Surrogate-model predictions for real and hypothetical materials (not first-principles results).

At the ML-r2SCAN level, tetragonal Y₂ZrRuPt₂Zn₃ (I4/mmm, tetragonal) shows a bare plasma frequency ωpl of 3.32 eV.
According to ML-r2SCAN, tetragonal MgNb₂Ti (P4/mmm, tetragonal) has a bare plasma frequency ωpl of 4.25 eV.
According to ML-r2SCAN, tetragonal Zr₃Co₂Pd (P4/mmm, tetragonal) has a bare plasma frequency ωpl of 3.88 eV.
According to ML-r2SCAN+rVV10, monoclinic HfAs₃Te₆ (P2₁/m, monoclinic) has a bare plasma frequency ωpl of 1.50 eV.
According to ML-r2SCAN, monoclinic Mg₉GaO₈ (C2/m, monoclinic) has a bare plasma frequency ωpl of 2.94 eV.
According to ML-r2SCAN, tetragonal Y₂FeAu (I-42m, tetragonal) has a bare plasma frequency ωpl of 2.49 eV.
At the ML-r2SCAN level, HfY2CoPt2Al3 (Amm2) shows a bare plasma frequency ωpl of 3.16 eV.
At the ML-r2SCAN level, tetragonal LaRhSiN (P4/nmm, tetragonal) shows a bare plasma frequency ωpl of 3.67 eV.
According to ML-r2SCAN, tetragonal Sr₂Be₇Os₄W (I4/mmm, tetragonal) has a bare plasma frequency ωpl of 3.34 eV.
According to ML-r2SCAN, orthorhombic Yb₂Al₂₈Ga₂CuRu₄ (Immm, orthorhombic) has a bare plasma frequency ωpl of 2.63 eV.
According to ML-r2SCAN, NiPt (P63/mmc) has a bare plasma frequency ωpl of 6.37 eV.
According to ML-r2SCAN, RuIr2Si2 (P-6m2) has a bare plasma frequency ωpl of 5.75 eV.
According to ML-r2SCAN, hexagonal Mg₄PdPtSi₂ (P-6m2, hexagonal) has a bare plasma frequency ωpl of 4.76 eV.
According to ML-r2SCAN, tetragonal YMg₆Zn₂ (P4/mmm, tetragonal) has a bare plasma frequency ωpl of 5.76 eV.
At the ML-r2SCAN level, La2Al6Sn8Pt (R-3m) shows a bare plasma frequency ωpl of 3.60 eV.
According to ML-r2SCAN, trigonal Ba₂MgSn₆ (P-3m1, trigonal) has a bare plasma frequency ωpl of 4.44 eV.
According to ML-r2SCAN, orthorhombic CuAg₂Zn₃ (Cmmm, orthorhombic) has a bare plasma frequency ωpl of 8.77 eV.
According to ML-r2SCAN+rVV10, monoclinic La₆SiAs₂S₃ (C2/m, monoclinic) has a bare plasma frequency ωpl of 3.53 eV.
According to ML-r2SCAN, Ti8Co3Au (C222) has a bare plasma frequency ωpl of 2.10 eV.
According to ML-r2SCAN, tetragonal ZrCu₂ (I4/mmm, tetragonal) has a bare plasma frequency ωpl of 2.98 eV.
According to ML-r2SCAN, cubic Pd₂AuSb (F-43m, cubic) has a bare plasma frequency ωpl of 6.66 eV.
According to ML-r2SCAN, orthorhombic Cr₅ScIr₆ (Immm, orthorhombic) has a bare plasma frequency ωpl of 3.26 eV.
According to ML-r2SCAN, NiAuSn2 (Pmmn) has a bare plasma frequency ωpl of 5.86 eV.
At the ML-r2SCAN level, hexagonal Ni₆Si₂Sb (P-62m, hexagonal) shows a bare plasma frequency ωpl of 3.97 eV.